Estimated by a model fitted to DFT

{"compound": "TaN (101̄0) (P6̄m2)/As₂Te₃ (100) (C2/m) interface", "method": "estimated r²SCAN+rVV10", "remark": "this method failed a lab check: work of separation", "work of separation [J/m2]": 0.3}
{"compound": "Ti (101̄1) (P6₃/mmc)/Nb₃B₂ (111) (P4/mbm) interface", "method": "estimated r²SCAN+rVV10", "work of separation [J/m2]": 5.3}
{"compound": "LaMg₃ (110) (Fm3̄m)/Hf₂Te (001) (C2/m) interface", "method": "estimated r²SCAN+rVV10", "work of separation [J/m2]": 1.4}
{"compound": "V(110) on B-ended W2B(001) (CuAl2 structure)", "method": "estimated r²SCAN+rVV10", "remark": "this method has passed no lab check, and failed one on pairs that react", "work of separation [J/m2]": 5.7}
{"compound": "ZrO₂ (110) (Fm3̄m)/Lu₂Ti₂O₇ (100) (Fd3̄m) interface", "method": "estimated r²SCAN+rVV10", "work of separation [J/m2]": 1.8}
{"compound": "Ti₅Al₂C₃ (0001) (R3̄m)/MgO₂H₂ (0001) (P3̄m1) interface", "method": "estimated r²SCAN+rVV10", "remark": "this method failed a lab check: work of separation", "work of separation [J/m2]": 0.9}
{"compound": "ZnFe₂O₄ (111) (Fd3̄m)/Ba₅Ta₄O₁₅ (0001) (P3̄m1) interface", "method": "estimated r²SCAN+rVV10", "work of separation [J/m2]": 0.4}
{"compound": "MoN (101̄0) (P6₃mc)/HoTl (100) (Pm3̄m) interface", "method": "estimated r²SCAN+rVV10", "work of separation [J/m2]": 3.6}
{"compound": "Sb (0001) (R3̄m)/AgCl (110) (Fm3̄m) interface", "method": "estimated r²SCAN+rVV10", "remark": "this method failed a lab check: work of separation", "work of separation [J/m2]": 0.6}
{"compound": "ZrRu (110) (Pm3̄m)/YB₂ (112̄0) (P6/mmm) interface", "method": "estimated r²SCAN+rVV10", "work of separation [J/m2]": 3.1}
{"compound": "TaTe₂ (201̄) (C2/m)/Bi₂Se₃ (0001) (R3̄m) interface", "method": "estimated r²SCAN+rVV10", "remark": "this method failed a lab check: work of separation", "work of separation [J/m2]": 0.3}
{"compound": "Cr₃C₂ (001) (Pnma)/CuAlTe₂ (001) (I4̄2d) interface", "method": "estimated r²SCAN+rVV10", "remark": "this method failed a lab check: work of separation", "work of separation [J/m2]": 2}
{"compound": "Bi₂O₂S (110) (Pnnm)/YOF (0001) (R3̄m) interface", "method": "estimated r²SCAN+rVV10", "work of separation [J/m2]": 0.3}
{"compound": "Pnma ZrGe(001) on Im-3m Li(110)", "method": "estimated r²SCAN+rVV10", "work of separation [J/m2]": 1.6}
{"compound": "LaCd (110) (Pm3̄m)/Hf₅Ge₃ (101̄0) (P6₃/mcm) interface", "method": "estimated r²SCAN+rVV10", "work of separation [J/m2]": 2.7}
{"compound": "Sb (0001) (R3̄m)/Ta₅N₆ (0001) (P6₃/mcm) interface", "method": "estimated r²SCAN+rVV10", "work of separation [J/m2]": 1.8}